According to ML-r2SCAN+rVV10, CaF₄Tl₄ (space group No. 87) has a hole mass of 1.09 m_e.
According to ML-r2SCAN+rVV10, C₄H₁₄Cl₂O₁₁S₂U (space group No. 15) has a hole mass of 14.1 m_e.
At the ML-r2SCAN level, CuGaSnTe₄ (space group No. 82) shows a hole mass of 0.44 m_e.
At the ML-r2SCAN+rVV10 level, C₁₀H₈CdN₆Se₂ (space group No. 14) shows a hole mass of 5.0 m_e.
At the ML-r2SCAN+rVV10 level, C₈H₉BF₅NS (space group No. 2) shows a hole mass of 6.6 m_e.
According to ML-r2SCAN+rVV10, Pb6H15N3O9 (space group P2/m) has a hole mass of 1.15 m_e.
According to ML-r2SCAN+rVV10, C₂H₂Co₃I₂N₃ (space group No. 13) has a hole mass of 3.3 m_e.
At the ML-r2SCAN+U level, MnO₉P₃ (space group No. 2) shows a hole mass of 12.3 m_e.
At the ML-r2SCAN level, Lu₂Mg₂O₅ (space group No. 215) shows a hole mass of 2.45 m_e.
At the ML-r2SCAN level, BLa₆N₃O₆ (space group No. 63) shows a hole mass of 2.04 m_e.
According to ML-r2SCAN+rVV10, AlBa₂LaTe₅ (space group No. 36) has a hole mass of 0.88 m_e.
At the ML-r2SCAN+rVV10 level, Br₂Cl₄Cs₂Po (space group No. 148) shows a hole mass of 2.56 m_e.
At the ML-r2SCAN level, Ca₂ClNbO₄ (space group No. 57) shows a hole mass of 3.05 m_e.
At the ML-r2SCAN+rVV10 level, Cs₄H₁₃K₉Sn (space group No. 2) shows a hole mass of 3.01 m_e.
At the ML-r2SCAN+rVV10 level, BeFr₃PuSeSn₃ (space group No. 11) shows a hole mass of 1.60 m_e.
At the ML-r2SCAN+rVV10 level, AlMgOP (space group No. 33) shows a hole mass of 0.85 m_e.
At the ML-r2SCAN level, Cu₂O₈SrV₂ (space group No. 2) shows a hole mass of 9.8 m_e.
According to ML-r2SCAN, Sr2SnV2O8 (space group R3m) has a hole mass of 4.9 m_e.
At the ML-r2SCAN level, O₄PdTe (space group No. 13) shows a hole mass of 2.86 m_e.
At the ML-r2SCAN level, Cs₂O₂Zn (space group No. 14) shows a hole mass of 11.4 m_e.
According to ML-r2SCAN, CuF₆NaSr (space group No. 149) has a hole mass of 31.9 m_e.
At the ML-r2SCAN+U level, As₈Ba₂P₂Sr (space group No. 14) shows a hole mass of 1.44 m_e.
According to ML-r2SCAN, GaO₆PaPd (space group No. 149) has a hole mass of 2.49 m_e.
At the ML-r2SCAN+U level, Fe₂O₉Ra₃W (space group No. 186) shows a hole mass of 5.5 m_e.
According to ML-r2SCAN, BaO₃Pd (space group No. 62) has a hole mass of 3.9 m_e.
According to ML-r2SCAN+U, Fe₂O₅V (space group No. 36) has a hole mass of 9.9 m_e.
At the ML model of a calculation of effective masses (r2SCAN on HSE06's structure, without spin-orbit coupling) level, AlBaLaO₆Si (space group No. 216) shows a mean hole mass of 1.63 mₑ.
At the ML-r2SCAN level, CdO₁₄Ti₂Zn₉ (space group No. 3) shows a hole mass of 2.67 m_e.
At the ML-r2SCAN+rVV10 level, KCu4H7C4S2 (space group P-1) shows a hole mass of 2.32 m_e.
According to ML-r2SCAN, BaI₆Mg₂O₁₈ (space group No. 4) has a hole mass of 9.9 m_e.
At the ML-r2SCAN+rVV10 level, FrMgSbTe₃ (space group No. 11) shows a hole mass of 1.00 m_e.
At the ML-r2SCAN level, Pb(HF2)2 (space group Ia-3) shows a hole mass of 1.55 m_e.